Estimates for ideal, clean interfaces

When R$\bar{3}$m RbDyO$_2$(10$\bar{1}$4) with a R$\bar{3}$m CdCl$_2$(0001) overlayer is calculated with estimated r²SCAN+rVV10, the ideal work of separation (W$_{sep}$) is 0.35 J m-2.
We ran estimated r²SCAN+rVV10 on Pnma PdGe(011) on Fd-3m Ge(111) (remark: this method failed a lab check: work of separation) and found that its ideal work of separation (W$_{sep}$) is 1.83 J m-2.
When P6$_3$/mmc TaS$_2$(0001) with an I4$_1$/amd YSi$_2$(001) overlayer is calculated with estimated r²SCAN+rVV10, the ideal work of separation (W$_{sep}$) is 0.75 J m-2.
We ran estimated r²SCAN+rVV10 on Im-3m V(100) on Fm-3m Pt(100) and found that its ideal work of separation (W$_{sep}$) is 5.71 J m-2.
We ran estimated r²SCAN+rVV10 on P4$_1$32 Mo$_3$Al$_2$C(110) with a P6$_3$/m Nb$_3$Se$_4$(10$\bar{1}$0) overlayer and found that its ideal work of separation (W$_{sep}$) is 2.32 J m-2.
When Pm$\bar{3}$n V$_3$Sb(110) with a Fd$\bar{3}$m YNi$_2$(100) overlayer is calculated with estimated r²SCAN+rVV10, the ideal work of separation (W$_{sep}$) is 4.31 J m-2.
We ran estimated r²SCAN+rVV10 on Cmcm Zr$_3$AlN(001) with a P4$_2$/mnm TaO$_2$(100) overlayer and found that its ideal work of separation (W$_{sep}$) is 1.94 J m-2.
We ran estimated r²SCAN+rVV10 on Im$\bar{3}$m V(100) with a P4/mmm CoPt(001) overlayer and found that its ideal work of separation (W$_{sep}$) is 4.8 J m-2.